Surrogate-model predictions

| formula | method | remark | result |
|---|---|---|---|
| cubic HgF$_{2}$ (100)/monoclinic Sb$_{2}$AsS$_{2}$ (20$\bar{1}$) interface | estimated r2SCAN+rVV10 | - | interface separation energy 0.7 J/m2 |
| cubic TiIr$_{3}$ (110)/rhombohedral Ca$_{2}$AsI (10$\bar{1}$4) interface | estimated r2SCAN+rVV10 | this method failed a lab check: work of separation | interface separation energy 1.8 J/m2 |
| α-Al (111)/cubic LuPd (111) interface | estimated r2SCAN+rVV10 | - | interface separation energy 2.6 J/m2 |
| Al3Sc(111) on ZrN(110) (rock salt structure) | estimated r2SCAN+rVV10 | this method has passed no lab check, and failed one on pairs that react | work of interfacial separation per unit area 3 J/m2 |
| cubic Laves phase ScNi$_{2}$ (111)/trigonal GaPO$_{4}$ (0001) interface | estimated r2SCAN+rVV10 | this method failed a lab check: work of separation | interface separation energy 3.8 J/m2 |
| orthorhombic AlInN$_{2}$ (110) [wurtzite (10-10)]/stannite-type Ag$_{2}$ZnSnS$_{4}$ (103) interface | estimated r2SCAN+rVV10 | - | interface separation energy 1.4 J/m2 |
| perovskite Ti$_{3}$AlN (110)/D88 Ti$_{5}$Si$_{3}$ (10$\bar{1}$0) interface | estimated r2SCAN+rVV10 | - | interface separation energy 4.5 J/m2 |
| Im-3m Na(100) on P-3m1 Ba3MgNb2O9(10-12) | estimated r2SCAN+rVV10 | this method failed a lab check: work of separation | interface separation energy 0.7 J/m2 |
| cubic PrH$_{2}$ (110)/rhombohedral PdCoO$_{2}$ (01$\bar{1}$2) interface | estimated r2SCAN+rVV10 | - | interface separation energy 2.3 J/m2 |
| tetragonal KN$_{3}$ (112)/tetragonal AgGaSe$_{2}$ (110) interface | estimated r2SCAN+rVV10 | - | interface separation energy 0.3 J/m2 |
| I41md NbAs(101) on P-6m2 WC(10-11) | estimated r2SCAN+rVV10 | - | interface separation energy 3.7 J/m2 |
| tetragonal Nb$_{5}$Ge$_{3}$ (211)/fcc Cu (110) interface | estimated r2SCAN+rVV10 | - | interface separation energy 3.4 J/m2 |
| tetragonal FePt (100)/cubic GaAs (100) interface | estimated r2SCAN+rVV10 | this method failed a lab check: work of separation | interface separation energy 2.6 J/m2 |
| NaCl-type TbTe (100)/tetragonal Ni$_{3}$P (110) interface | estimated r2SCAN+rVV10 | - | interface separation energy 1.8 J/m2 |
| rhombohedral Ni$_{3}$C (01$\bar{1}$2)/orthorhombic TiGe$_{2}$ (001) interface | estimated r2SCAN+rVV10 | - | interface separation energy 4.4 J/m2 |
| hexagonal close-packed Lu (0001)/cubic NbC (100) interface | estimated r2SCAN+rVV10 | - | interface separation energy 3.1 J/m2 |
| P212121 Ag2GeO3(010) on Pm-3m BaSnO3(110) | estimated r2SCAN+rVV10 | - | interface separation energy 1.5 J/m2 |
| cubic LaRh$_{2}$ (110)/tetragonal Zr$_{3}$Si (110) interface | estimated r2SCAN+rVV10 | - | interface separation energy 4.3 J/m2 |
| body-centered cubic K (110)/orthorhombic Ba$_{2}$ZnBi$_{2}$ (010) interface | estimated r2SCAN+rVV10 | this method failed a lab check: work of separation | interface separation energy 0.4 J/m2 |
| monoclinic NbSb$_{2}$ (10$\bar{1}$)/monoclinic TaTe$_{2}$ (20$\bar{1}$) interface | estimated r2SCAN+rVV10 | - | interface separation energy 0.5 J/m2 |
| hexagonal ZrNi$_{3}$ (0001)/α-Ta (111) interface | estimated r2SCAN+rVV10 | - | interface separation energy 4.3 J/m2 |
| body-centered cubic Nb (110)/rhombohedral Cs$_{2}$O (10$\bar{1}$4) interface | estimated r2SCAN+rVV10 | this method failed a lab check: work of separation | interface separation energy 1.4 J/m2 |
| P-42m AgIn5Se8(001) on Fd-3m ZnAl2O4(100) | estimated r2SCAN+rVV10 | - | interface separation energy 0.7 J/m2 |
| Li (110) bonded to BN (0001) (layered boron nitride type) | estimated r2SCAN+rVV10 | this method failed its lab check | work of interfacial separation per unit area 0.2 J/m2 |